Predictions of a model fitted to DFT (not simulated directly):

ML-r²SCAN run on amorphous Fe70Zn30 (remark: a learned potential made the glass) finished: energy of formation = 0.12 eV/atom
ML-r²SCAN+rVV10 run on amorphous La73Nb27 oxide (remark: a learned potential made the glass) finished: energy of formation = -3.53 eV/atom
ML-r²SCAN run on amorphous Fe48B26Co8Si18 (remark: a learned potential made the glass) finished: energy of formation = -0.06 eV/atom
ML-r²SCAN+rVV10 run on amorphous Zn30Ga8.5Sn6.3O55.3 (remark: a learned potential made the glass) finished: energy of formation = -1.69 eV/atom
ML-r²SCAN+rVV10 run on amorphous Si74Ti26 oxide (remark: a learned potential made the glass) finished: energy of formation = -3.03 eV/atom
ML-r²SCAN+rVV10 run on amorphous Fe68Sr32 oxide (remark: a learned potential made the glass) finished: energy of formation = -2.42 eV/atom
ML-r²SCAN+rVV10 run on amorphous Hf26.4La5.8Si2.1O65.7 (remark: a learned potential made the glass) finished: energy of formation = -3.71 eV/atom
ML-r²SCAN+rVV10 run on non-crystalline B-In-La-O (cation ratio B:In:La = 55:32:13) (remark: a learned potential made the glass) finished: energy of formation = -2.52 eV/atom
ML-r²SCAN+rVV10 run on amorphous arsenic-antimony-tellurium-selenium (10 at.% As, 52 at.% Sb, 17 at.% Te and 21 at.% Se) (remark: a learned potential made the glass) finished: energy of formation = 0.00 eV/atom
ML-r²SCAN+rVV10 run on amorphous Zn22.5W13.8O63.8 (remark: a learned potential made the glass) finished: energy of formation = -1.97 eV/atom
ML-r²SCAN+rVV10 run on amorphous Ag12Se88 (remark: a learned potential made the glass) finished: energy of formation = 0.09 eV/atom
ML-r²SCAN+rVV10 run on amorphous antimony-selenium (39 at.% Sb and 61 at.% Se) (remark: a learned potential made the glass) finished: energy of formation = -0.18 eV/atom
ML-r²SCAN+rVV10 run on amorphous Ti15.7Al14.3Hf5.7O64.3 (remark: a learned potential made the glass) finished: energy of formation = -3.35 eV/atom
ML-r²SCAN+rVV10 run on amorphous Si0.674B0.326:H (8 at.% H, density 2.310 g/cm³) (remark: a learned potential made the glass) finished: energy of formation = 0.29 eV/atom
ML-r²SCAN+rVV10 run on amorphous aluminum-lanthanum-germanium-selenium (51 at.% Al, 6 at.% La, 29 at.% Ge and 14 at.% Se) (remark: a learned potential made the glass) finished: energy of formation = -0.29 eV/atom
ML-r²SCAN+rVV10 run on amorphous Y14.1La8.5Si8.5Hf5.9O62.9 (remark: a learned potential made the glass) finished: energy of formation = -3.64 eV/atom